Estimates for ideal, clean interfaces

| Formula | Method | Remark | W_sep [J/m²] |
|---|---|---|---|
| P21/c Ca3WO6(10-1) on I4mm Pb2ZrTiO6(100) [perovskite (110)] | ML-predicted r²SCAN+rVV10 | - | 2.5 |
| monoclinic Pt3Si(11-1) on top of cubic ScPt3(100) | ML-predicted r²SCAN+rVV10 | - | 3.9 |
| cubic SrSe(100) on top of tetragonal BaO2(001) | ML-predicted r²SCAN+rVV10 | - | 0.4 |
| trigonal SrZn2P2(10-11) on top of tetragonal SnO2(100) | ML-predicted r²SCAN+rVV10 | - | 0.9 |
| Sc-terminated ScB2(0001)/CuPd(110) interface | ML-predicted r²SCAN+rVV10 | this method has passed no lab check, and failed one on pairs that react | 4.1 |
| cubic Co(100) on top of hexagonal Pt2B(0001) | ML-predicted r²SCAN+rVV10 | - | 4.2 |
| C2/m Pt3Si(10-1) on P63/mcm Zr5Ge3(10-10) | ML-predicted r²SCAN+rVV10 | - | 4.7 |
| cubic ScPd3(111) on top of cubic Rh(111) | ML-predicted r²SCAN+rVV10 | - | 4 |
| Pm-3m SrTl(111) on P3221 SiO2(01-11) | ML-predicted r²SCAN+rVV10 | this method failed a lab check: work of separation | 1.7 |
| hexagonal AuSn(10-11) on top of cubic NaBr(100) | ML-predicted r²SCAN+rVV10 | this method failed a lab check: work of separation | 0.4 |
| ZrSiO4(101)/Y(0001) interface | ML-predicted r²SCAN+rVV10 | this method failed a lab check: a work of adhesion's change between two substrates | 2.2 |
| hexagonal Ti(10-10) on top of tetragonal NbIr(101) | ML-predicted r²SCAN+rVV10 | - | 4.7 |
| rhombohedral RbDyO2(10-14) on top of cubic Rb2S(110) | ML-predicted r²SCAN+rVV10 | - | 0.5 |
| cubic Nb3Sn(111) on top of rhombohedral Ca2PI(0001) | ML-predicted r²SCAN+rVV10 | this method failed a lab check: work of separation | 0.5 |
| cubic V(110) on top of cubic C(110) | ML-predicted r²SCAN+rVV10 | this method failed a lab check: work of separation | 7.3 |
| cubic TbMg(110) on top of cubic NbC(100) | ML-predicted r²SCAN+rVV10 | - | 2.3 |
| rhombohedral SrSn2As2(0001) on top of hexagonal ZnS(0001)A [4H polytype] | ML-predicted r²SCAN+rVV10 | this method failed a lab check: work of separation | 0.7 |
| hexagonal Ti(10-11) on top of cubic Nb(110) | ML-predicted r²SCAN+rVV10 | - | 4.3 |
| cubic TaN(100) on top of tetragonal Ba2CaWO6(110) | ML-predicted r²SCAN+rVV10 | this method failed a lab check: work of separation | 2 |
| hexagonal YGa2(10-11) on top of rhombohedral Sr3V2O8(01-12) | ML-predicted r²SCAN+rVV10 | this method failed a lab check: work of separation | 1 |
| I-42d MgSiAs2(100) on R-3c Al2O3(11-23) | ML-predicted r²SCAN+rVV10 | - | 1.8 |
| Fd-3m YIr2(110) on Pm-3m PrHg(110) | ML-predicted r²SCAN+rVV10 | - | 3.3 |
| P4/mmm TaRu(110) on Pnma IrGe(011) | ML-predicted r²SCAN+rVV10 | - | 4.2 |
| tetragonal Hf2Si(101) on top of hexagonal Re(10-10) | ML-predicted r²SCAN+rVV10 | - | 4.4 |